Rough figures, taken from calculations and perturbed at random.

What does approximate HSE give for the Eb (neutral pair from neutral constituents, energy cost of separating the pair) of a defect pair of the hydrogen interstitial and a substitutional silicon impurity at the gallium site in zincblende gallium arsenide? about 2.3 eV.
[approximate r²SCAN] The migration barrier in the (0 0 1) plane for calcium diffusing interstitially in aluminum nitride (P6₃mc, wurtzite, q=+2) is about 0.59 eV.
For the Si₀.₇₅Ge₀.₂₅/Si(110) heterostructure with an interfacial Ge or Si atom replaced by Sb (1.19×10¹⁴ cm⁻²) (remark: the alloy is an ordered stand-in), approximate HSE gives the energy on the substitutional site in the interior of Si relative to the main interface site as 0.00 eV.
For the Schottky barrier to the conduction band of Ir2Si on Si(111), with segregated In (remark: this method failed its lab check), approximate r2SCAN with HSE06 band edges yields about 0.64 eV.
With approximate r²SCAN, the Eb ((B_Si–F_O) (q = 0) formed from B_Si (q = -1) + F_O (q = +1), energy cost of separating the pair) for a defect pair of a substitutional fluorine impurity at the oxygen site and a substitutional boron impurity at the silicon site in hafnon (hafnium silicate) is about 1.8 eV.
Approximate HSE06 with spin–orbit coupling | the P_Si defect at film site 11 of Si/a-Ti₀.₅₀Si₀.₅₀ interface sample 14 (coordination environment: 8 Ti, 1 Si) | electron SBH shift | -0.02 eV
This section concerns the AlP₁₋ₓSbₓ (x = 0.875)/GaSb heterojunction on a (001) InAs substrate, whose barrier height for electrons going from AlP₀.₁₂₅Sb₀.₈₇₅ to GaSb in approximate HSE06 with spin–orbit coupling is -0.29 eV.
Approximate r2SCAN (Ansatz, on a learned potential's structure, coarse mesh) segregation energy normalized by the number of defects for a Σ11(113) grain boundary in Cu with C in hole 1, in a 2-fold cell: -1.0 eV.
Going by approximate r²SCAN, the band offset shift (Si₀.₇₅Ge₀.₂₅ − Si) for interstitial O at the Si₀.₇₅Ge₀.₂₅/Si(001) interface (1.69×10¹⁴ cm⁻²) (remark: the alloy is an ordered stand-in; a nearly equal site gives another shift) should be 0.08 eV.
Within the approximate r2SCAN+rVV10 with HSE06 band edges approximation, the barrier height for holes going from AlSb to NiO for an AlSb (110)/NiO (100) heterostructure takes the value about 0.48 eV.
Within the approximate HSE approximation, the transition level ε(1-/2-) measured from the VBM for a missing oxygen atom in zirconium silicate (I4₁/amd) takes the value 6.1 eV.
Density functional theory with approximate r²SCAN puts the change in the band discontinuities ΔEv and ΔEc (In₀.₅Ga₀.₅P minus GaAs) for substitutional Al on the Ga or In site at the In₀.₅Ga₀.₅P/GaAs(001) heterointerface (1.56×10¹⁴ cm⁻²) at -0.03 eV.
The approximate HSE06 with spin–orbit coupling data give the electron SBH shift for aluminum replacing silicon at site 3 (surrounded by 1 Ti and 4 Si) in atomic plane 2 of sample 7 of an amorphous Ti₀.₅₀Si₀.₅₀ contact on silicon as 0.27 eV.
The short answer is that the approximate HSE Eb (neutral pair from neutral constituents, energy cost of separating the pair) for a defect pair of interstitial nitrogen and a substitutional germanium impurity at the aluminum site in 2H-aluminum nitride is 2.72 eV.
Question: For a defect pair of a substitutional zirconium impurity at the aluminum site and a substitutional scandium impurity at the aluminum site in wurtzite aluminum nitride, what is the Eb (neutral pair from neutral constituents, energy cost of separating the pair) in approximate HSE? Answer: 0.24 eV.
With exchange and correlation described by approximate r²SCAN, the minimum segregation energy for rhodium in molybdenum at 400 K is about -1.7 eV.
Turning to C on O's site next to Nb on Hf's site in monoclinic HfO2 (P21/c), the approximate PBE0 Eb ((C_O–Nb_Hf) (q = +4) formed from C_O (q = +3) + Nb_Hf (q = +1), energy cost of separating the pair) amounts to about -0.46 eV.
